Estimated by a model fitted to DFT

At the surrogate r²SCAN+rVV10 level, Rb2Te(111) with an Al4C3(0001) overlayer shows a work of separation (WoS) of 0.28 J m-2.
According to surrogate r²SCAN+rVV10, Nd2O2Se(01-11) with a Bi2OS2(001) overlayer has a work of separation (WoS) of 0.69 J m-2.
According to surrogate r²SCAN+rVV10, Xe(110) with a Ti6O(0001) overlayer (remark: this method failed a lab check: work of separation) has a work of separation (WoS) of 0.28 J m-2.
At the surrogate r²SCAN+rVV10 level, LaSb(100) with a Ta2Si(101) overlayer shows a work of separation (WoS) of 1.89 J m-2.
According to surrogate r²SCAN+rVV10, Pnma PdGe(111) on P63mc CdBr2(0001) [4H polytype] (remark: this method failed a lab check: work of separation) has a work of separation (WoS) of 0.47 J m-2.
At the surrogate r²SCAN+rVV10 level, LiO(0001) with a Mg2PN3(100) overlayer shows a work of separation (WoS) of 1.23 J m-2.
According to surrogate r²SCAN+rVV10, SrAgP(0001) with a Ti3AlC2(0001) overlayer (remark: this method failed a lab check: work of separation) has a work of separation (WoS) of 2.82 J m-2.
According to surrogate r²SCAN+rVV10, Ir2P(110) with a SrPd5(0001) overlayer has a work of separation (WoS) of 3.46 J m-2.